GeAlScOx glass (Ge:Al:Sc = 66:23:11) was studied in ML-r2SCAN+rVV10 (remark: a learned potential made the glass), where its mass density ρ_m equals 3.89 g/cc.
HfBiLaBaO₆ in R3 was studied in ML-r2SCAN meta-GGA, where its bulk modulus B_0 equals 120 GPa.
Within ML-HSE06 with spin–orbit coupling, In0.5Ga0.5Sb/In0.4375Ga0.5625As on Si(001) (remark: this method failed a lab check) is found to have a conduction band offset E_c(second layer) − E_c(first layer) of -0.07 eV.
Within ML-r2SCAN meta-GGA, neutral v_O in Ir₆YK₃O₁₉ in R3 (O-rich) is found to have an E_form of 0.21 eV.